These calculated values have been blurred a little, so none is exact.

For the electron Schottky barrier shift ΔφBn for a substitutional carbon impurity at the amorphous-Ti0.33Si0.67-on-Si contact (sample 3, atomic plane 1, Si site 3, first shell of 1 Ti and 4 Si), the approximate r²SCAN (VASP, relaxed) value is 0.07 eV.
For the Ge-site As impurity in an a-Ti0.50(Si,Ge)0.50 film contacting Si0.5Ge0.5 (site 3 of sample 11, coordination shell of 1 Ti and 3 Ge), approximate r²SCAN (VASP, relaxed) gives the electron Schottky barrier shift ΔφBn as about -0.24 eV.
Approximate r²SCAN (Ansatz, unrelaxed, k points: 4) | the Ga-on-Si defect in atomic layer 4 (site 4, next to 4 Si atoms) of the Si/amorphous Ti0.50Si0.50 junction, sample 9 | electron Schottky barrier shift ΔφBn | 0.66 eV
For sample 17 of the junction between Si0.5Ge0.5 and amorphous Ti0.50(Si,Ge)0.50 with P in place of Ge (atomic layer 1, site 3, first coordination shell: 1 Ti, 2 Ge, 2 Si), the approximate HSE06 with spin–orbit coupling electron Schottky barrier shift ΔφBn is about -0.2 eV.
The predicted electron Schottky barrier shift ΔφBn for Si-site B at the junction of amorphous Ti0.33(Si,Ge)0.67 with Si0.5Ge0.5 (sample no. 4, layer 5, site no. 1, local environment: 1 Ge, 3 Si), using approximate HSE06 with spin–orbit coupling, is about 0.91 eV.
For Se for Si in plane 2 (site 1, with 4 Si as neighbours) at a contact of amorphous Ti0.50Si0.50 on Si, sample 14, the electron Schottky barrier shift ΔφBn expected from approximate r²SCAN (VASP, unrelaxed) is about -0.43 eV.
Modelling B for Ge in plane 4 (site 3, with 3 Ge and 1 Si as neighbours) at a contact of amorphous Ti0.33(Si,Ge)0.67 on Si0.5Ge0.5, sample 2 with approximate r²SCAN (VASP, relaxed), one finds that the electron Schottky barrier shift ΔφBn is about 0.5 eV.
Within approximate r²SCAN (VASP, unrelaxed), the electron Schottky barrier shift ΔφBn for selenium incorporated in the film on the Si site surrounded by 7 Ti and 2 Si atoms (site 6) in wide sample 3 of silicon contacted with amorphous Ti0.50Si0.50 comes to -0.01 eV.
Our approximate r²SCAN (VASP, relaxed) estimate of the electron Schottky barrier shift ΔφBn for sample 9 of the junction between Si0.5Ge0.5 and amorphous Ti0.50(Si,Ge)0.50 with Ga in place of Ge (atomic layer 1, site 4, first coordination shell: 3 Ti, 2 Ge, 1 Si) is about 0.11 eV.
Q: What is the approximate HSE06 with spin–orbit coupling electron Schottky barrier shift ΔφBn for the As-on-Si defect in atomic layer 3 (site 1, next to 4 Si atoms) of the Si/amorphous Mo0.33Si0.67 junction, sample 1? A: about -0.4 eV.
As for the aluminum dopant at void site 1, surrounded by 2 Ti and 6 Si atoms, in an amorphous Ti0.50Si0.50 contact layer on silicon (wide sample 3), the electron Schottky barrier shift ΔφBn with approximate HSE06 (VASP, unrelaxed, k points: 2) comes out at 0.19 eV.
Within the approximate r²SCAN (Ansatz, on VASP's structure, spin orbit: False) approximation, the electron Schottky barrier shift ΔφBn for As for Si in plane 1 (site 1, with 2 Pt and 2 Si as neighbours) at a contact of amorphous Pt0.50Si0.50 on Si, sample 2 takes the value -0.09 eV.
When B in a void of the film (site 1, with 2 Pt as neighbours) at a contact of amorphous Pt0.50Si0.50 on Si, sample 3 is treated with approximate r²SCAN (VASP, relaxed), the electron Schottky barrier shift ΔφBn is about 0.01 eV.
At the approximate r²SCAN (VASP, relaxed) level, the electron Schottky barrier shift ΔφBn for Sn substituting for Si in atomic plane 4 of the interface between amorphous Ti0.33(Si,Ge)0.67 and Si0.5Ge0.5 (site 2, 4 Si nearest neighbours, sample 3) is about -0.08 eV.
Approximate r²SCAN (Ansatz, on VASP's structure, k points: 4) | Si-site B at the junction of amorphous Ti0.62(Si,Ge)0.38 with Si0.5Ge0.5 (sample no. 1, layer 4, site no. 2, local environment: 2 Ge, 2 Si) | electron Schottky barrier shift ΔφBn | 0.4 eV
